We used a machine-learned model to estimate what the named method would give for every value below; these are not calculations or measurements. Some random noise has been added.

For the binding energy Eb for neutral defects (isolated defects minus complex) for a complex of a substitutional beryllium impurity and an interstitial platinum atom in germanium, the ML-predicted HSE06 value is 1.5 eV.
Turning to a defect pair of Y incorporated on the Ge sublattice and interstitial Cu (Y$_{Ge}$–Cu$_{i}$) in zinc-blende SiGe (alloy in an ordered configuration), the ML-predicted HSE06 binding energy (positive if they attract) (between neutral defects) amounts to about 2.38 eV.
The value we adopt for the ML-predicted HSE06 total complex binding energy (summed formation energies of the neutral constituents minus that of the neutral cluster) of a dopant-vacancy complex of composition N2AlV in diamond-cubic Ge (Fd-3m) is 4.2 eV.
When the B–La complex (B_i–La_Si) in Si is treated with ML-predicted HSE06, the binding energy (positive if they attract) (between neutral defects) is about 3.6 eV.
ML-predicted HSE06 | a Br_Si-Li_i pair in zinc blende SiGe (an ordered alloy) | binding energy (positive if they attract) (between neutral defects) | 1.2 eV
Turning to an extra gold atom between lattice sites bound to a vacancy whose nearest neighbours include two B in elemental silicon (remark: all defects neutral), the ML-predicted HSE06 interstitial trapping energy amounts to 5.24 eV.
Density functional theory with ML-predicted HSE06 puts the E$_{bind}$ (isolated defects minus complex) for neutral pair from neutral constituents for the Sr-Fe pair (Sr$_{\mathrm{Si}}$–Fe$_{\mathrm{i}}$) in zinc-blende Si$_{0.5}$Ge$_{0.5}$ (F-43m, alloy with ordered site occupancy) at 2.21 eV.
In the ML-predicted HSE06 description of a single chromium interstitial bound to a dopant-vacancy complex of composition Se3V in α-Ge (remark: all defects neutral), the interstitial trapping energy is 1.7 eV.
For a cluster of one Mg and one Bi substituted next to a vacancy in diamond cubic Si, the overall cluster binding energy (all species neutral, positive when more stable than the fully separated parts) at the ML-predicted HSE06 level of theory is about 4.6 eV.
The ML-predicted HSE06 number for the E$_b$ for neutral defects (> 0 is attractive) of the $\mathrm{Zr_{i}}$–$\mathrm{Fe_{Si}}$ complex in diamond cubic Si (Fd-3m) is 2.3 eV.
The ML-predicted HSE06 value of the binding energy (neutral defects, isolated defects minus complex) for the F_Ge–Ta_Ge complex in α-Ge is 1.9 eV.
Question: For the dopant-decorated vacancy ZnP2V in Ge (remark: all defects neutral), what is the overall binding energy in ML-predicted HSE06? Answer: about 3.9 eV.
In ML-predicted HSE06, the binding energy (positive if they attract) (between neutral defects) associated with O on Ge's site next to interstitial Ni in zinc-blende SiGe (F-43m, an ordered alloy) is 1.9 eV.
If you need the interstitial trapping energy for the Se3V complex in diamond cubic Si (Fd-3m) with the zinc interstitial attached (remark: all defects neutral), ML-predicted HSE06 gives 2.73 eV.
The predicted binding energy (positive if they attract) (between neutral defects) for the Sc_i–Sc_Ge center in zincblende SiGe (chemically ordered alloy), using ML-predicted HSE06, is about 2.14 eV.
With exchange and correlation described by ML-predicted HSE06, the total binding energy (fully separated minus clustered, neutral charge states throughout) for the vacancy-centred AlMg2V cluster in diamond-cubic Ge (Fd-3m) is 3.3 eV.
Estimated interstitial trapping energy for an interstitial oxygen atom trapped by a cluster of four As substituted next to a vacancy in diamond cubic Si (remark: all defects neutral) (ML-predicted HSE06): about 1.1 eV.
What does ML-predicted HSE06 give for the interstitial detachment energy (cost of moving the added interstitial far from the cluster, all species neutral) of interstitial chlorine trapped by a cluster of four Te substituted next to a vacancy in diamond cubic Si (Fd-3m)? 0.28 eV.
